Rough figures, taken from calculations and perturbed at random

approximate HSE06 run on monoclinic HfO2, nearest-neighbor pair of Sr in place of one Hf atom and a N_O substitution finished: fixed-charge binding energy for N_O(-1) + Sr_Hf(-2) → N_O–Sr_Hf(-3) = -1.12 eV
approximate HSE06 run on monoclinic ZrO2, complex of a Ga atom occupying a Zr site and substitutional Hf on the Zr sublattice (remark: the host may rearrange around Ga_Zr–Hf_Zr(+1)) finished: thermodynamic charge transition level (+1/0) from the valence band = 0.76 eV